Estimates, from a fitted model

For each compound: ML-estimated ΔH_f [eV per atom]; ML-estimated total thermal conductivity [W/(m K)]; ML-estimated Debye temperature θ_D [K]; ML-estimated thermal expansion coefficient [10⁻⁶/K]; ML-estimated compression modulus [gigapascals]
NdGa4, -0.51, 20.3, 293, 16.9, 76
CoAsO4, -1.34, 7.2, 409, 9.9, 61
CaBr2(H2O)2, -1.52, 1.45, 242, 26.8, 22.7
Y4Sc2O9, -3.96, 8.4, 538, 8.4, 156
TbSnSBr3, -1.55, 0.51, 165, 21.0, 26.5
TiCo10Mo2, -0.10, 16.6, 498, 10.3, 223
RuLi2, 0.05, 32.8, 310, 23.6, 49.3
TaBr, -0.63, 3.25, 148, 18.7, 31.5
Ba3ZrCo3S8, -1.52, 0.78, 288, 14.6, 59
Sb2Se2.6Te0.4, -0.23, 0.77, 186, 17.2, 38.2
phosphorus trifluoride, -2.43, 1.72, 160, 35.9, 5.1
Y0.85Sc0.15H1.9, -0.76, 36.6, 507, 14.2, 82
HfIn (Cmcm, orthorhombic), -0.30, 23.3, 258, 10.7, 100
Mn0.55Zn0.45O, -1.94, 5.8, 470, 10.4, 149
CrGe2, -0.04, 3.87, 467, 17.8, 118
PAs3, -0.01, 5.8, 244, 13.5, 34.0
barium phosphide, -1.18, 0.98, 193, 15.9, 34.4
CaCdF4, -3.32, 2.75, 377, 18.3, 89
MoPrO4, -2.84, 2.99, 414, 8.7, 119
TaH4BrO4, -1.60, 1.46, 261, 23.4, 27.4
Ge5Ir6, -0.30, 6.9, 245, 9.7, 196
CuAsO4.95S0.55H4, -1.05, 1.47, 344, 18.1, 35.0
NaH2IO, -1.20, 1.17, 191, 30.8, 16.0
Co3Se2, -0.25, 2.85, 309, 15.2, 93
Tb2NCl3, -2.42, 1.60, 240, 14.8, 51
europium oxyfluoride (P21/c, monoclinic), -3.82, 4.40, 359, 12.0, 128
Sr5Co3, 0.09, 2.69, 144, 23.2, 19.4
LaAl0.3Ni4.7, -0.29, 24.0, 370, 11.7, 137
CdSeO4, -1.09, 3.83, 308, 10.6, 63
BHMo, -0.24, 55, 706, 7.9, 251
TbOBr, -3.27, 3.14, 239, 17.3, 47.8
LiYGeO4, -2.85, 4.89, 500, 8.4, 110